Approximate values from a learned model for known or invented materials

According to ML-r²SCAN, amorphous Ni₆₇Ti₃₀Si₃ alloy (remark: a learned potential made the glass) has a mass density of 7.45 g/cm3.
At the ML-r²SCAN+rVV10 level, a-Hf₈Se₉₂ (remark: a learned potential made the glass) shows a mass density of 4.56 g/cm3.
According to ML-r²SCAN+rVV10, amorphous Zr64Si29Ba7 oxide (remark: a learned potential made the glass) has a mass density of 4.55 g/cm3.
According to ML-r²SCAN+rVV10, a-Al₀.₇₈Si₀.₂₂O₀.₉₂₆N₀.₄₅₆ (remark: a learned potential made the glass) has a mass density of 3.05 g/cm3.
At the ML-r²SCAN+rVV10 level, amorphous Si95La5 oxynitride with 35% N (remark: a learned potential made the glass) shows a mass density of 2.82 g/cm3.
According to ML-r²SCAN+rVV10, amorphous 64.8La₂O₃-25.7P₂O₅-9.5ZrO₂ (mol%) (remark: a learned potential made the glass) has a mass density of 5.45 g/cm3.
At the ML-r²SCAN+rVV10 level, amorphous 38HfO₂-35ZrO₂-27ZnO (mol%) (remark: a learned potential made the glass) shows a mass density of 7.22 g/cm3.
At the ML-r²SCAN+rVV10 level, a-Si₀.₅₉Ca₀.₁₇B₀.₁₃La₀.₁₁O₁.₁₂N₀.₃₉₃ (remark: a learned potential made the glass) shows a mass density of 3.14 g/cm3.